Machine-learning estimates, not calculations

## IrGe4(10-11) (P3_121) covered by HfN(100) (Fm-3m)
ML-predicted r2SCAN+rVV10 results
interfacial work of separation: 2.36 J m-2

## Tl(0001)/SrO-ended SrTiO3(001) (cubic perovskite structure)
ML-predicted r2SCAN+rVV10 results
remark: this method failed a lab check: a work of adhesion's change between two substrates
interfacial work of separation: 0.49 J m-2

## V(110)/Sn-ended Zr2SnC(0001) (211 MAX structure)
ML-predicted r2SCAN+rVV10 results
remark: this method has passed no lab check, and failed one on pairs that react
interfacial work of separation: 3.69 J m-2

## Fe2B(101) (I4/mcm) covered by CuAl2(110) (I4/mcm)
ML-predicted r2SCAN+rVV10 results
interfacial work of separation: 3.27 J m-2

## Cu(100) (Fm-3m) covered by Co(10-11) (P6_3/mmc)
ML-predicted r2SCAN+rVV10 results
interfacial work of separation: 3.63 J m-2

## P213 CoSi(110) on Pnma ThSe2(101)
ML-predicted r2SCAN+rVV10 results
remark: this method failed a lab check: work of separation
interfacial work of separation: 0.87 J m-2

## Fm-3m Pt(111) on Fd-3m ScNi2(110)
ML-predicted r2SCAN+rVV10 results
interfacial work of separation: 4.82 J m-2

## Li2Se(111) (Fm-3m) covered by W(111) (Pm-3n)
ML-predicted r2SCAN+rVV10 results
remark: this method failed a lab check: work of separation
interfacial work of separation: 1.75 J m-2

## KInTe2(110) (I4/mcm) covered by Ag4SiO4(111) (P4_2/n)
ML-predicted r2SCAN+rVV10 results
interfacial work of separation: 0.95 J m-2

## AlF3(01-12) (R-3c) covered by NiAl(110) (Pm-3m)
ML-predicted r2SCAN+rVV10 results
remark: this method failed a lab check: work of separation
interfacial work of separation: 0.38 J m-2

## Si(100) (Fd-3m) covered by LaZn5(10-10) (P6/mmm)
ML-predicted r2SCAN+rVV10 results
remark: this method failed a lab check: work of separation
interfacial work of separation: 2.34 J m-2

## TbVO4(100) (I4_1/amd) covered by HfO2(111) (Fm-3m)
ML-predicted r2SCAN+rVV10 results
interfacial work of separation: 1.39 J m-2